Provenance: each value below was estimated by a machine-learned model emulating the named method, and none was calculated or measured. Some random noise has been added.

Using ML-estimated r2SCAN, we find that the relaxed interfacial work of separation for K(110)/Ta-ended tungsten carbide-type TaN(0001) with 4.2 atoms of C per square nanometre between film and substrate (remark: not checked against measurements) is 1.4 J/m2.
We consider Ta-ended TaN(0001) (tungsten carbide structure) coated with Cr(110), with 10.1 O atoms per square nanometre at the boundary (remark: not checked against measurements), for which the ML-estimated r2SCAN relaxed film-substrate work of separation is about 1.8 J/m².
In the ML-estimated HSE06 description of an interstitial S atom next to a single Na interstitial in α-quartz SiO2, the pair binding energy (neutral charge states, negative if unbound) is 4.24 eV.
When the Ti(0001)/VSi-ended A15-type V3Si(001) junction incorporating 8.3 O atoms per square nanometre (remark: this method has passed no lab check, and failed one on pairs that react) is treated with ML-estimated r2SCAN+rVV10, the interfacial work of separation is 3.03 J/m².
The ML-estimated HSE06 result for the pair binding strength (energy by which the neutral pair lies below its separate neutral constituents) of the In-on-Ca substitution as a nearest neighbour of the Hf interstitial in fluorite CaF2 is about 2.0 eV.
The predicted dopant segregation energy (best interface site relative to the semiconductor interior, negative if the interface is preferred) for the Mo3Ge/Ge(110) heterointerface hosting one B atom in place of a host Ge atom (remark: an idealized interface), using ML-estimated r2SCAN, is about -0.23 eV.
Applied to interstitial Li sitting between the V3Si (A15) film and the Si(110) surface (remark: an idealized interface), ML-estimated r2SCAN gives the minimum segregation energy (interface minus semiconductor interior, at the most favourable site) as about -0.58 eV.
